Crystal & Theory & Remark & Separation work [J/m2] \\
\hline
AlSb(100) [F$\bar{4}$3m] covered by RbHoS$_{2}$(0001) [R$\bar{3}$m], lattice match 2 & ML-r²SCAN+rVV10 & this method failed a lab check & 0.27 \\
Si(100) [Fd$\bar{3}$m] covered by CaO(100) [Fm$\bar{3}$m], lattice match 2 & ML-r²SCAN+rVV10 & this method failed a lab check & 1.03 \\
AgSbF$_{6}$(100) [Ia$\bar{3}$] covered by AuSn(10$\bar{1}$1) [P6$_{3}$/mmc] & ML-r²SCAN+rVV10 & this method failed a lab check & 0.66 \\
Bi$_{2}$WO$_{6}$(100) [Pca2$_{1}$] covered by ScAlO$_{3}$(100) [Pnma] & ML-r²SCAN+rVV10 & this method failed a lab check & 1.74 \\
Cu$_{2}$HgGeS$_{4}$(110) [I$\bar{4}$2m] covered by Ac(111) [Fm$\bar{3}$m] & ML-r²SCAN+rVV10 & this method failed a lab check & 3.04 \\
PbTiO$_{3}$(100) [P4mm] covered by MgF$_{2}$(100) [P4$_{2}$/mnm] & ML-r²SCAN+rVV10 & this method failed a lab check & 0.86 \\
HfO$_{2}$(10$\bar{1}$) [P2$_{1}$/c] covered by Tm(10$\bar{1}$0) [P6$_{3}$/mmc] & ML-r²SCAN+rVV10 & this method failed a lab check & 2.33 \\
TaRuSb(110) [F$\bar{4}$3m] covered by HfO$_{2}$(11$\bar{1}$) [P2$_{1}$/c] & ML-r²SCAN+rVV10 & this method failed a lab check & 1.68 \\
Cmcm Hf3AlN(001) on Fd-3m Pd13Te3(111) & ML-r²SCAN+rVV10 & this method failed a lab check & 4.30 \\
R-3 CaSnF6(01-12) on P63/mmc ScAl3C3(0001) & ML-r²SCAN+rVV10 & this method failed a lab check & 1.87 \\
TiC(100) [Fm$\bar{3}$m] covered by V$_{2}$MoO$_{8}$(010) [Cmm2] & ML-r²SCAN+rVV10 & this method failed a lab check & 1.60 \\
AgScO$_{2}$(01$\bar{1}$2) [R$\bar{3}$m] covered by LaOBr(001) [P4/nmm] & ML-r²SCAN+rVV10 & this method failed a lab check & 0.37 \\